ML-r²SCAN predicts that the (112) surface plane of MgRh7 (P4/mmm) has a surface energy of 2.1 J m-2.
ML-HSE06+D3 predicts that LiBaIrF6 (P21/c) has a predicted VBM–CBM gap of 4.7 eV.